crystal	theory	remark	electron tunneling barrier [eV]
amorphous Si0.6Sr0.4O0.97N0.42 on Ga2AsSb	ML-r2SCAN with hybrid band edges	a learned potential made the glass; this method failed a lab check	2.76
GaN–Ta0.9Sc0.1O2.4 interface	ML-r2SCAN with hybrid band edges	a learned potential made the glass; this method failed a lab check	1.34
GaN–Y0.7Nb0.3O1.8 interface	ML-r2SCAN with hybrid band edges	a learned potential made the glass; this method failed a lab check	1.21
AlGaAs2–HfSe2 interface	ML-r2SCAN with hybrid band edges	a learned potential made the glass; this method failed a lab check	0.76
amorphous In0.5Zn0.5O0.91N0.23 on monolayer MoTe2	ML-r2SCAN with hybrid band edges	a learned potential made the glass; this method failed a lab check	-0.68
amorphous La0.8Ti0.2O1.6 on InAs	ML-r2SCAN with hybrid band edges	a learned potential made the glass; this method failed a lab check	3.40
Si–Hf0.6Nb0.4O2.2 interface	ML-r2SCAN with hybrid band edges	a learned potential made the glass; this method failed a lab check	0.57
4H-SiC–Hf0.7Tm0.3O1.85 interface	ML-r2SCAN with hybrid band edges	a learned potential made the glass; this method failed a lab check; 4f levels left out	0.70
monolayer MoS2–LuPO4 interface	ML-r2SCAN with hybrid band edges	a learned potential made the glass; this method failed a lab check	3.24
GaP–ScTaO4 interface	ML-r2SCAN with hybrid band edges	a learned potential made the glass; this method failed a lab check	1.04
amorphous Si2Ga2O7 on InP	ML-r2SCAN with hybrid band edges	a learned potential made the glass; this method failed a lab check	2.25
amorphous Ta0.9Ga0.1O2.4 on GaN	ML-r2SCAN with hybrid band edges	a learned potential made the glass; this method failed a lab check	1.31
SiGe3–Ti0.8Ba0.2O1.8 interface	ML-r2SCAN with hybrid band edges	a learned potential made the glass; this method failed a lab check	1.19
InGaAs2–LaO1.29N0.14 interface	ML-r2SCAN with hybrid band edges	a learned potential made the glass; this method failed a lab check	2.26
monolayer WSe2–Be0.6Zr0.4O1.4 interface	ML-r2SCAN with hybrid band edges	a learned potential made the glass; this method failed a lab check	1.84
amorphous Hf0.6Ta0.4O2.2 on monolayer MoS2	ML-r2SCAN with hybrid band edges	a learned potential made the glass; this method failed a lab check	1.70